# Machine-learning estimates for known or invented materials (not simulated directly)

orthorhombic Co3 Cu4 S12 V2 (P2₁2₁2) was studied in ML-HSE06, where its estimated band gap equals 0.0 eV.
Within ML-r²SCAN, hexagonal N6 Ta5 Ti1 (P-62m) is found to have a modulus of rigidity (G) of 221 GPa.
Within ML-r2SCAN+rVV10, non-crystalline HfBaON (30.9 at.% Hf, 10.3 at.% Ba, 32.4 at.% O and 26.5 at.% N) (remark: a learned potential made the glass) is found to have an energy of formation ΔEf of -2.7 eV/atom.
Within ML-r²SCAN, monoclinic B1 O8 Pb4 Sb1 (P2₁/c) is found to have a CBM effective mass of 0.8 mₑ.
Within ML-r2SCAN+rVV10, Pb(111)/NbSi₂(11−21) (remark: this method failed a lab check) is found to have a work of separation W_sep of 1.4 J/m2.
Within an ML model of an optimally tuned hybrid with spin-orbit coupling, monoclinic Br4 Cs1 O1 U1 (C2/m) is found to have an estimated band gap of 4.2 eV.
Within ML-r²SCAN, tetragonal Ca1 Mg5 Zr4 (P4/mmm) is found to have a ħω_p of 2.6 eV.
Within ML-r²SCAN, orthorhombic Cu2 O3 Sr1 (100) (Cmmm) (from the bulk band edges) is found to have an ionization energy of 4.3 eV.
monoclinic Al1 Ir1 Ti4 (C2/m) was studied in ML-r²SCAN, where its formation enthalpy equals -0.5 eV/atom.
monoclinic Ba1 O16 Sb4 Sr1 Zr2 (C2/m) was studied in ML-r²SCAN, where its bulk elastic modulus equals 95 GPa.
A W substitutional on Nb in orthorhombic Nb2 O7 Ra2 (Cmc2₁) was studied in ML-HSE06 (remark: further charges may be stable), where its (+/0) defect level above the top of the valence band equals 3.7 eV.
Within ML-HSE06 with spin–orbit coupling, AlAs0.5P0.5/Ge on MgS(110) (remark: this method failed a lab check) is found to have a conduction-band offset (second layer minus the first layer) of 0.1 eV.
C15 MgCu₂(111) on cubic CuBr(110) was studied in ML-r2SCAN+rVV10 (remark: this method failed a lab check), where its work of separation W_sep equals 1.3 J/m2.
non-crystalline Se-Zn-In (26 at.% Zn and 17 at.% In, balance Se) was studied in ML-r²SCAN (remark: a learned potential made the glass), where its static relative permittivity equals 15.
Within ML-r²SCAN, tetragonal Hg1 Mg2 S4 Zn1 (I-4) is found to have a mh* of 1.3 mₑ.
Within ML-r²SCAN, tetragonal Al2 Co2 Hf1 Ir2 Ti1 (P-4m2) is found to have a modulus of rigidity (G) of 101 GPa.